Learned estimates of DFT results for possibly hypothetical materials (not simulated directly).

Calculations on the (001) surface of Zr5Se3Pd7 (space group Cm) with ML-r2SCAN yield a surface energy of 0.73 J/m2.
With an ML model of a dielectric-dependent hybrid with spin–orbit coupling, we obtain for the junction between β-(Al0.75Ga0.25)2O3 and β-Al0.75In0.5Ga0.75O3, coherently strained to (−201)-oriented β-Al1.25In0.5Ga0.25O3 (remark: this method failed a lab check) an electron barrier from the first layer into the second of -0.93 eV.
Calculations on F6Na2Sn (space group No. 162) with ML-HSE06 yield a predicted band gap of 7.72 eV.
Calculations on AcCs3Sc2Se6 (space group No. 12) with ML-r²SCAN+rVV10 yield a hole mass of 0.82 m_e.
With ML-r²SCAN+U, we obtain for a (10-1) slab of La2NiO6Ti (space group No. 14) a surface energy of 1.31 J/m2.
With ML-r²SCAN+rVV10, we obtain for amorphous HfO2-WO3-TiO2 (molar ratio 76:13:11) (remark: a learned potential made the glass) a formation energy of -3.42 eV/atom.
Calculations on Al3Pd2 (space group No. 164) with ML-r²SCAN+rVV10 yield a plasma frequency of 5.92 eV.
With ML-r2SCAN, we obtain for Ag6Al3Fe2Mg3Y13 (space group No. 111) a shear modulus of 28.4 GPa.